Machine-learning estimates (not simulated directly):

monolayer h-BN on Ag(110) by ML-r2SCAN+rVV10 => work of adhesion W_adh for rigid separation 0.39 J/m²
single-layer ZrSe₃/NbC(100) by ML-r2SCAN+rVV10 => work of adhesion W_adh for rigid separation 1.17 J/m²
single-layer α-In₂Se₃ (octahedral In down)/NiSi₂(111) by ML-r2SCAN+rVV10 => work of adhesion W_adh for rigid separation 0.80 J/m²
monolayer WSe2 on MoSi2(110) by ML-r2SCAN+rVV10 => work of adhesion W_adh for rigid separation 0.63 J/m²
monolayer PdSe2 on NbC(100) by ML-r2SCAN+rVV10 => work of adhesion W_adh for rigid separation 1.24 J/m²
single-layer ZrSe₂/Cu(110) by ML-r2SCAN+rVV10 => work of adhesion W_adh for rigid separation 1.13 J/m²
single-layer α-In₂Se₃ (tetrahedral In down)/Au(110) by ML-r2SCAN+rVV10 => work of adhesion W_adh for rigid separation 0.63 J/m²
single-layer WSi₂N₄/NiAl(110) by ML-r2SCAN+rVV10 => work of adhesion W_adh for rigid separation 0.34 J/m²